Values estimated by a neural network for known or invented materials (not calculations):

Compound; Method; Remark; Effective work function of the metal on the dielectric [eV]
film of crystalline NbAlC2 on a-HfO2; ML-DFT-r2SCAN; "a learned potential made the glass; this method failed a lab check"; 3.66
Si3Hf on amorphous Al2O3; ML-DFT-r2SCAN; "a learned potential made the glass; this method failed a lab check"; 4.06
film of BaZr on a-ZrO2; ML-DFT-r2SCAN; "a learned potential made the glass; this method failed a lab check"; 3.56
film of Re3Ir on a-HfO2; ML-DFT-r2SCAN; "a learned potential made the glass; this method failed a lab check"; 4.26
film of crystalline Pt3Nb on a-HfO2; ML-DFT-r2SCAN; "a learned potential made the glass; this method failed a lab check"; 4.68
film of TiSi3 on a-Al2O3, with 2 interfacial O atoms per nm²; ML-DFT-r2SCAN; "a learned potential made the glass; this method failed a lab check"; 4.21
Ag3Co on amorphous HfO2 with 7 O/nm² between them; ML-DFT-r2SCAN; "a learned potential made the glass; this method failed a lab check"; 5.68
film of AlSi on a-HfO2, with 2 interfacial O atoms per nm²; ML-DFT-r2SCAN; "a learned potential made the glass; this method failed a lab check"; 3.55
film of crystalline NbN on a-SiO2; ML-DFT-r2SCAN; "a learned potential made the glass; this method failed a lab check"; 3.53
film of FeHf on a-Al2O3; ML-DFT-r2SCAN; "a learned potential made the glass; this method failed a lab check"; 3.66
largely disordered BeTa on amorphous Al2O3; ML-DFT-r2SCAN; "a learned potential made the glass; this method failed a lab check"; 3.82
crystalline Pd3Hf on amorphous Al2O3 with 4.5 O/nm² between them; ML-DFT-r2SCAN; "a learned potential made the glass; this method failed a lab check"; 4.87